# Approximate values from a learned model

When a Zn vacancy defect in ZnGeAs2 (zinc germanium arsenide) (space group I-42d, tetragonal) (in the growth that favours it most) is calculated with ML-r2SCAN+rVV10 with HSE06 band edges (remark: further charges may be stable), the formation energy with Fermi level in mid gap is 1.1 eV.
We ran ML-r2SCAN with HSE06 band edges on a C atom occupying a N lattice site in YN (yttrium nitride) (space group Fm-3m, cubic) (in the growth that favours it most) (remark: further charges may be stable) and found that its formation energy with Fermi level in mid gap is 1.1 eV.
We ran ML-r2SCAN with HSE06 band edges on a Hg atom occupying a S lattice site in Ca4MgS5 (space group I4/m, tetragonal) (in the growth that favours it most) (remark: further charges may be stable) and found that its formation energy with Fermi level in mid gap is 2.3 eV.
When a Ti atom occupying a Ga lattice site in MgGa2Se2S2 (space group R-3m, rhombohedral) (in the growth that favours it most) is calculated with ML-r2SCAN+rVV10 with HSE06 band edges (remark: further charges may be stable), the formation energy with Fermi level in mid gap is 0.6 eV.
We ran ML-r2SCAN with HSE06 band edges on a Si atom occupying an Al lattice site in GaAlN2 (space group I-42d, tetragonal) (in the growth that favours it most) (remark: further charges may be stable) and found that its formation energy with Fermi level in mid gap is -0.6 eV.
We ran an ML model of the study of a defect (r2SCAN+rVV10, against HSE06's band edges) on a C atom occupying a N lattice site in Ge3N4 (germanium nitride) (space group P21/m, monoclinic) (remark: further charges may be stable) and found that its defect's formation energy in mid-gap, under the growth that favours it is 2.3 eV.
When an O interstitial in MgP2O6 (magnesium metaphosphate) (space group P21/c, monoclinic) (in the growth that favours it most) is calculated with ML-r2SCAN with HSE06 band edges (remark: further charges may be stable), the formation energy with Fermi level in mid gap is 2.4 eV.
When a Zr atom occupying a La lattice site in LaMg2TaN4 (space group Pmn21, orthorhombic) (in the growth that favours it most) is calculated with ML-r2SCAN with HSE06 band edges (remark: further charges may be stable), the formation energy with Fermi level in mid gap is 0.6 eV.
We ran an ML model of the study of a defect (r2SCAN+rVV10, against HSE06's band edges) on a S atom occupying an Al lattice site in BeAlAsSe (space group R3m, rhombohedral) (remark: further charges may be stable) and found that its defect's formation energy in mid-gap, under the growth that favours it is 3.5 eV.
We ran ML-r2SCAN with HSE06 band edges on a Nb atom occupying a Ti lattice site in TiO2 (titanium dioxide) (space group I41/amd, tetragonal) (in the growth that favours it most) (remark: further charges may be stable) and found that its formation energy with Fermi level in mid gap is -1.0 eV.
We ran ML-r2SCAN with HSE06 band edges on Al on Sn's site in SnBi4O7 (space group Pmn21) (in the growth that favours it most) (remark: further charges may be stable) and found that its formation energy with Fermi level in mid gap is 1.2 eV.
When a Sr atom occupying a K lattice site in K3VO3S (space group P21/m, monoclinic) (in the growth that favours it most) is calculated with ML-r2SCAN with HSE06 band edges (remark: further charges may be stable), the formation energy with Fermi level in mid gap is -0.3 eV.
We ran ML-r2SCAN with HSE06 band edges on interstitial S in Tl6Cr2Sn3Sb4S18 (space group Amm2) (in the growth that favours it most) (remark: further charges may be stable) and found that its formation energy with Fermi level in mid gap is 0.9 eV.
We ran ML-r2SCAN with HSE06 band edges on a Gd atom occupying a Ba lattice site in BaSi7N10 (space group Pc, monoclinic) (in the growth that favours it most) (remark: further charges may be stable) and found that its formation energy with Fermi level in mid gap is 1.4 eV.
We ran ML-r2SCAN+rVV10 with HSE06 band edges on a Ca vacancy defect in Ca3AlP3 (space group P63/m, hexagonal) (in the growth that favours it most) (remark: further charges may be stable) and found that its formation energy with Fermi level in mid gap is 2.7 eV.
We ran ML-r2SCAN+rVV10 with HSE06 band edges on a Co atom occupying a Mg lattice site in MgHgSn2As4 (space group I-4, tetragonal) (in the growth that favours it most) (remark: further charges may be stable) and found that its formation energy with Fermi level in mid gap is 1.3 eV.
We ran ML-r2SCAN+rVV10 with HSE06 band edges on H in an interstitial position in Li2CaGeSe4 (space group I-42m, tetragonal) (in the growth that favours it most) (remark: further charges may be stable) and found that its formation energy with Fermi level in mid gap is 1.7 eV.
When a Li atom occupying a Pb lattice site in antiferroelectric lead zirconate is calculated with an ML model of the study of a defect (r2SCAN, against HSE06's band edges, with one trapped carrier's self-interaction removed) (remark: further charges may be stable), the defect's formation energy in mid-gap, under the growth that favours it is 0.2 eV.
When an I atom occupying a Te lattice site in AlGeTe (space group R-3m, rhombohedral) (in the growth that favours it most) is calculated with ML-r2SCAN+rVV10 with HSE06 band edges (remark: further charges may be stable), the formation energy with Fermi level in mid gap is 1.2 eV.
When interstitial Br in Bi2Al4O9 (space group Pbam) (in the growth that favours it most) is calculated with ML-r2SCAN with HSE06 band edges (remark: further charges may be stable), the formation energy with Fermi level in mid gap is 4.5 eV.
When interstitial H in BeTe (space group F-43m) is calculated with an ML model of the study of a defect (r2SCAN+rVV10, against HSE06's band edges) (remark: further charges may be stable), the defect's formation energy in mid-gap, under the growth that favours it is 2.0 eV.
We ran an ML model of the study of a defect (r2SCAN+rVV10, against HSE06's band edges) on a Se atom occupying a S lattice site in In3AsS3 (space group Cm, monoclinic) (remark: further charges may be stable) and found that its defect's formation energy in mid-gap, under the growth that favours it is 0.0 eV.
When an Al atom occupying a Zr lattice site in ZrMo2O8 (zirconium molybdate) (space group C2/m, monoclinic) (in the growth that favours it most) is calculated with ML-r2SCAN+rVV10 with HSE06 band edges (remark: further charges may be stable), the formation energy with Fermi level in mid gap is 1.0 eV.
We ran ML-r2SCAN with HSE06 band edges on a Tb atom occupying a Sr lattice site in Sr2RhPaO6 (space group I4/m, tetragonal) (in the growth that favours it most) (remark: further charges may be stable) and found that its formation energy with Fermi level in mid gap is 1.4 eV.
We ran an ML model of the study of a defect (r2SCAN+rVV10, against HSE06's band edges) on Bi on Sn's site in MgZnSn2As4 (space group I-4) (remark: further charges may be stable) and found that its defect's formation energy in mid-gap, under the growth that favours it is 1.1 eV.
We ran ML-r2SCAN with HSE06 band edges on a N atom occupying an O lattice site in Na14Cd2O9 (space group P-3, trigonal) (in the growth that favours it most) (remark: further charges may be stable) and found that its formation energy with Fermi level in mid gap is 3.2 eV.
We ran ML-r2SCAN with HSE06 band edges on a F atom occupying an O lattice site in Sn3O4 (tritin tetroxide) (space group P42/mbc, tetragonal) (in the growth that favours it most) (remark: further charges may be stable) and found that its formation energy with Fermi level in mid gap is 0.6 eV.
We ran an ML model of the study of a defect (r2SCAN+rVV10, against HSE06's band edges) on H in an interstitial position in Sn3O2Br2 (space group Cmcm, orthorhombic) (remark: further charges may be stable) and found that its defect's formation energy in mid-gap, under the growth that favours it is 1.4 eV.
When Zr on Y's site in Y4Sc2O9 (space group C2/m) (in the growth that favours it most) is calculated with ML-r2SCAN with HSE06 band edges (remark: further charges may be stable), the formation energy with Fermi level in mid gap is -1.5 eV.
When a Te atom occupying an I lattice site in FrZnI3 (space group Cmc21, orthorhombic) is calculated with an ML model of the study of a defect (r2SCAN+rVV10, against HSE06's band edges) (remark: further charges may be stable), the defect's formation energy in mid-gap, under the growth that favours it is 0.7 eV.
When a H atom occupying an O lattice site in Cs2UO2(P2O7) (space group Pmmn, orthorhombic) (in the growth that favours it most) is calculated with ML-r2SCAN with HSE06 band edges (remark: further charges may be stable), the formation energy with Fermi level in mid gap is 0.5 eV.
When an In atom occupying a Si lattice site in SiB3 (silicon triboride) (space group Imma, orthorhombic) (in the growth that favours it most) is calculated with ML-r2SCAN with HSE06 band edges (remark: further charges may be stable), the formation energy with Fermi level in mid gap is 1.9 eV.